Estimates, from a fitted model

props['ZnP2Te3O13']['ML-estimated polycrystalline Young's modulus'] = '81 GPa'